{"compound": "Rb2CrSe3", "space_group": "C2/c", "method": "ML-r²SCAN and r²SCAN+rVV10", "electronic contribution to the dielectric constant": 6.69}
{"compound": "Mg3V2O8", "space_group": "R-3m", "method": "ML-HSE06", "electronic contribution to the dielectric constant": 3.49}
{"compound": "ScSbO4", "space_group": "P3c1", "method": "ML-r2SCAN", "r2SCAN electronic dielectric constant": 4.23}
{"compound": "Tl2ZrI2Cl4", "space_group": "C2/m", "method": "ML-r2SCAN", "r2SCAN electronic dielectric constant": 4.35}
{"compound": "Fr2MgGeS4", "space_group": "Pmn21", "method": "ML-r2SCAN", "r2SCAN electronic dielectric constant": 3.81}
{"compound": "KMgTlAs2O7", "space_group": "Pm-3m", "method": "ML-HSE06", "electronic contribution to the dielectric constant": 3.14}
{"compound": "arsenic oxytrifluoride (AsOF3)", "space_group": "P1", "method": "ML-r²SCAN and r²SCAN+rVV10", "electronic contribution to the dielectric constant": 2.27}
{"compound": "lithium dihydrogen phosphate (LiH2PO4)", "space_group": "Fdd2", "method": "ML-r2SCAN", "electronic contribution to the dielectric constant": 2.29}
{"compound": "LaZn2BTe4O16", "space_group": "C2/m", "method": "ML-PBEsol+U", "electronic contribution to the dielectric constant": 4.60}
{"compound": "Lu2ZnO4", "space_group": "P63/mmc", "method": "ML-r2SCAN", "electronic contribution to the dielectric constant": 3.84}
{"compound": "LaGaTe2", "space_group": "P21/m", "method": "ML-HSE06", "electronic contribution to the dielectric constant": 13.2}
{"compound": "SiH2C7S9", "space_group": "C2", "method": "ML-r2SCAN", "r2SCAN electronic dielectric constant": 3.93}
{"compound": "NiSi2O5", "space_group": "Pbcn", "method": "ML-HSE06", "electronic contribution to the dielectric constant": 2.71}
{"compound": "SrCrO2", "space_group": "P4/mmm", "method": "ML-HSE06", "electronic contribution to the dielectric constant": 4.50}
{"compound": "BaSc2(SO3)4", "space_group": "P-1", "method": "ML-HSE06, on the structure from r²SCANh", "optical dielectric constant ε∞ calculated with HSE06": 2.92}
{"compound": "Li8Sb2Se", "space_group": "Immm", "method": "ML-r2SCAN", "electronic contribution to the dielectric constant": 6.94}
{"compound": "Mg3Al2O6", "space_group": "I4/mmm", "method": "ML-r2SCAN", "electronic contribution to the dielectric constant": 3.03}
{"compound": "calcium orthovanadate (Ca3V2O8)", "space_group": "R-3m", "method": "ML-HSE06", "electronic contribution to the dielectric constant": 3.59}
{"compound": "Mg2CaF6", "space_group": "P42/mnm", "method": "ML-r²SCAN+U and HSE06", "electronic contribution to the dielectric constant": 1.93}
{"compound": "PaO(CO3)(OH)", "space_group": "P21", "method": "ML-r2SCAN", "electronic contribution to the dielectric constant": 3.42}
{"compound": "AlAs7", "space_group": "P212121", "method": "ML-r2SCAN", "r2SCAN electronic dielectric constant": 11.0}
{"compound": "Zn3Be2O5", "space_group": "Pna21", "method": "ML-r2SCAN", "electronic contribution to the dielectric constant": 3.63}
{"compound": "SrBeS2", "space_group": "I-42d", "method": "ML-r2SCAN", "r2SCAN electronic dielectric constant": 4.78}
{"compound": "Na2Li3InO4", "space_group": "Pnnm", "method": "ML-r²SCAN+U and HSE06", "electronic contribution to the dielectric constant": 2.93}